These calculated values have been blurred a little, so none is exact

wurtzite AlN, (Hf_Al + Ga_Al) complex / approximate DFT-HSE06 / transition level ε(−1/0) measured from the VBM 4.95 eV
monoclinic HfO2, (N_O + N_O) complex / approximate DFT-HSE06 / binding energy E_b (energy cost of separating the pair) for N_O[+2] + N_O[+2] → (N_O–N_O)[+4] 2.95 eV
C (Fd-3m), (Vac_C + As_C) complex / approximate DFT-HSE06 / transition level ε(−1/0) measured from the VBM 1.21 eV
monoclinic ZrO2 (P2_1/c), (H_i + Cl_O) complex / approximate DFT-HSE06 (remark: at or just beyond a band edge in HSE06) / transition level ε(−2/−1) measured from the VBM 4.42 eV
Ge (Fd-3m), N migration by the interstitial mechanism, diamond-cubic, charge +1 / approximate DFT-r2SCAN (remark: The final single points moved r2SCAN's barrier by -0.13 eV, so it depends on the k-points, or on which electronic state a run finds) / migration barrier for 3D percolation 0.46 eV
rutile GeO2, copper interstitial migration, +2 charge state, unpaired electrons: 1 / approximate DFT-r2SCAN / migration barrier height along [0 0 1] 0.53 eV
beta-Ga2O3 (C2/m), (Mg_Ga + Be_Ga) complex / approximate DFT-HSE06 (remark: the host may rearrange around Be_Ga–Mg_Ga(+1)) / binding energy E_b (energy cost of separating the pair) for Fermi level at the host's own trapped hole's level 0.6 eV
4H-SiC, (F_C + B_Si) complex / approximate DFT-HSE06 / binding energy E_b (energy cost of separating the pair) for Fermi energy at the conduction band edge 1.46 eV
InGaZnO4 (P2/m), (H_i + Vac_Zn) complex, atomically ordered alloy / approximate DFT-HSE06 (remark: the host may rearrange around v_Zn–H_i(+2); a lower state of v_Zn–H_i(+2) may be missing; the host may rearrange around v_Zn(+1); a lower state of v_Zn(+1) may be missing) / binding energy E_b (energy cost of separating the pair) for Vac_Zn[+1] + H_i[+1] → (Vac_Zn–H_i)[+2] 0.32 eV
bixbyite In2O3 (Ia-3), Zn on In's site next to interstitial H / approximate DFT-HSE06 / binding energy E_b (energy cost of separating the pair) for neutral pair from neutral constituents 2.97 eV
quartz (SiO2) (P3_221), (P_Si + Hf_Si) complex / approximate DFT-HSE06 (remark: Hf_Si–P_Si(-1) has rearranged away from the named sites; the host may rearrange around Hf_Si–P_Si(-1)) / transition level ε(−1/+1) measured from the VBM 4.89 eV
hexagonal La2O3, (Vac_La + F_O) complex / approximate DFT-HSE06 (remark: F_O–v_La can rearrange into a lower defect; a level of F_O(0) may be missing) / binding energy E_b (energy cost of separating the pair) for F_O[0] + Vac_La[−3] → (F_O–Vac_La)[−3] 0.28 eV
c-BN, (H_i + C_B) complex / approximate DFT-HSE06 / binding energy E_b (energy cost of separating the pair) for C_B[+1] + H_i[0] → (C_B–H_i)[+1] 1.62 eV
zinc-blende GaAs, vacancy-assisted diffusion of substitutional tin on gallium sites, -2 charge state / approximate DFT-r2SCAN / migration barrier for 3D percolation 2.22 eV
Al2O3 (C2/m), Mg migration by the interstitial mechanism, θ-phase, charge +2 / approximate DFT-r2SCAN / migration barrier height along [0 1 0] 0.55 eV
C-type Sc2O3, (Mg_Sc + Mg_Sc) complex / approximate DFT-HSE06 (remark: the host may rearrange around Mg_Sc–Mg_Sc(+2); the host may rearrange around Mg_Sc(+1)) / binding energy E_b (energy cost of separating the pair) for Mg_Sc[+1] + Mg_Sc[+1] → (Mg_Sc–Mg_Sc)[+2] 1.45 eV
2H-WSe2, (N_Se + Cl_Se) complex / approximate DFT-HSE06 / binding energy E_b (energy cost of separating the pair) for neutral pair from neutral constituents 1.67 eV
fluorite CaF2, (F_i + La_Ca) complex / approximate DFT-HSE06 (remark: the host may rearrange around La_Ca–F_i(-1); the host may rearrange around La_Ca–F_i(-2)) / transition level ε(−2/−1) measured from the VBM 9.41 eV
diamond cubic Si (Fd-3m), Au on Si's site next to a vacancy of Si / approximate DFT-HSE06 / binding energy E_b (energy cost of separating the pair) for Au_Si[−1] + Vac_Si[0] → (Au_Si–Vac_Si)[−1] 4.2 eV
ZrSiO4 (I4_1/amd), P_Si / approximate DFT-HSE06 (remark: some electrons of P_Si(-3) may be the host's own) / transition level ε(−3/−1) measured from the VBM 6.21 eV
zircon-type HfSiO4, tungsten interstitial migration, +2 charge state, unpaired electrons: 2 / approximate DFT-r2SCAN / migration barrier height along [0 0 1] 1.16 eV
ZB InP, (Sn_In + N_P) complex / approximate DFT-HSE06 / binding energy E_b (energy cost of separating the pair) for N_P[0] + Sn_In[+1] → (N_P–Sn_In)[+1] 0.35 eV
wurtzite GaN, (Vac_Ga + F_N) complex / approximate DFT-HSE06 / binding energy E_b (energy cost of separating the pair) for F_N[+2] + Vac_Ga[0] → (F_N–Vac_Ga)[+2] 1.44 eV
zinc-blende CdTe (F-43m), Na on Cd's site next to P on Te's site / approximate DFT-HSE06 (remark: the host may rearrange around Na_Cd–P_Te(0); a lower state of Na_Cd–P_Te(0) may be missing; the host may rearrange around P_Te(+1)) / binding energy E_b (energy cost of separating the pair) for Na_Cd[−1] + P_Te[+1] → (Na_Cd–P_Te)[0] 0.59 eV
B4 ZnO, (H_i + Al_Zn) complex / approximate DFT-HSE06 / binding energy E_b (energy cost of separating the pair) for neutral pair from neutral constituents -0.59 eV
Al (Fm-3m), N migration by the interstitial mechanism, fcc / approximate DFT-r2SCAN / migration barrier for 3D percolation 1.21 eV
β-Si3N4 (P63/m), P on Si's site next to interstitial H / approximate DFT-HSE06 (remark: some electrons of P_Si–H_i(-4) may be the host's own; P_Si–H_i(-4) may not be converged) / transition level ε(−4/−2) measured down from the CBM 0.74 eV
HfZrO4 (Pc), La on Hf's site next to a vacancy of O, an ordered alloy / approximate DFT-HSE06 / binding energy E_b (energy cost of separating the pair) for La_Hf[−1] + Vac_O[+2] → (La_Hf–Vac_O)[+1] 0.8 eV
anatase TiO2, bromine interstitial migration, +1 charge state / approximate DFT-r2SCAN / migration barrier for 3D percolation 1.02 eV